Estimates, from a fitted model

Columns: ML-estimated heat of formation [eV/atom]; ML-estimated thermal conductivity [W/(m K)]; ML-estimated melting point [K]; ML-estimated atomic volume [Å³]; ML-estimated highest optical phonon frequency [cm⁻¹]
RbSbF4: -2.64 0.82 613 18.49 538
Be2CO4 (R-3, no. 148): -2.44 9.2 1308 9.50 1681
GaF4: -2.45 6.7 653 11.84 655
RbSn3: -0.25 1.09 704 35.9 175
KH2ClO (Cmcm): -1.50 1.44 569 16.43 2418
Ir3Re: -0.18 66 2871 14.11 178
ZrFe (Pm-3m): -0.18 50 1821 16.26 210
MnTa2: -0.11 19.3 2237 15.92 291
La2FeBr8: -1.87 0.68 888 30.0 208
K12AlCl3O6: -1.86 1.27 979 23.8 502
Pd17C12: 0.21 15.7 1261 12.17 984
PtF2: -1.22 9.1 1049 13.64 466
CdB6S7O31: -1.82 3.97 818 11.84 1447
PtSeO4: -0.73 5.5 854 13.35 827
Mn2PRu: -0.47 6.9 1551 12.71 376
DyAsS4: -1.00 2.11 1186 23.4 441
KTcS4 (I41/a, no. 88): -0.71 1.87 842 25.6 492
Cs6Cl4S: -1.96 0.53 897 39.9 198
Ta2Al5: -0.31 18.4 1940 15.89 397
Tl5Sm4Ti4O16F: -2.85 1.03 1472 15.44 789
Fe2Ge2Ti: -0.39 2.62 1468 13.69 343
Cs5PdSn3Br9I6: -1.24 0.304 768 39.3 215
IF3: -1.33 1.14 355 17.30 601
Y2HgSe3S: -1.64 1.16 1565 26.8 300